BiLi₂CsS₃ [P2₁/c] by ML-HSE06 -> predicted band gap 2.75 eV